# Surrogate-model predictions for known or invented materials

CrIrF6 [R-3, no. 148], vacancy on the F sublattice | ML-r2SCAN with HSE06 band edges (remark: further charges may be stable) | (0/1-) charge transition level below the CBM: 1.01 eV
Li2Bi2NiH6 [Pnma, no. 62], vacancy on the Li sublattice | ML-r2SCAN with HSE06 band edges (remark: further charges may be stable) | (0/1-) charge transition level below the CBM: 1.16 eV
ordered Hf0.5Ti0.5O2 [P2/c, no. 13], H interstitial | ML-DD-RSH-CAM (remark: further charges may be stable) | (0/1-) charge transition level below the CBM: 0.72 eV
La3InO6 [Cmc21, no. 36], Mg-on-La substitution | ML-DD-RSH-CAM (remark: further charges may be stable) | (0/1-) charge transition level below the CBM: 3.43 eV
Li2MgSi [P-43m, no. 215], Fe-on-Mg substitution | ML-HSE06 (remark: further charges may be stable) | (0/1-) charge transition level below the CBM: 0.12 eV
ordered ZnSn0.5Si0.5As2 [I-4, no. 82], vacancy on the As sublattice | ML-DD-RSH-CAM (remark: further charges may be stable) | (0/1-) charge transition level below the CBM: 0.56 eV
yttrium palladium bismuthide [F-43m, no. 216], N-on-Bi substitution | ML-HSE06 (remark: further charges may be stable) | (0/1-) charge transition level below the CBM: 0.19 eV
Ca2(Se2O5)(SeO3) [P-1], Cl on O's site | ML-r2SCAN with HSE06 band edges (remark: further charges may be stable) | (0/1-) charge transition level below the CBM: 1.99 eV